Estimates, from a fitted model

Columns: ML-estimated thermal conductivity [W/(cm K)]; ML-estimated θ_D [K]; ML-estimated enthalpy of formation from the elements [eV/atom]; ML-estimated volume per atom [Å³/atom]
Sr0.3Eu0.7Mg2: 0.089 236 -0.13 31
In2Ag2GeTe6: 0.0064 158 -0.26 31
Rb5CdCl3O8: 0.0070 211 -1.11 19.9
tin sulfide (SnS3): 0.0278 239 -0.49 23
NaGaCoSe2O7: 0.0198 370 -1.43 13.0
yttrium indium nitride (Y0.06In0.94N): 0.258 381 -0.18 15.5
rubidium scandium molybdenum oxide (RbScMo2O8): 0.0248 273 -2.48 17.8
TbScAs: 0.084 315 -1.22 23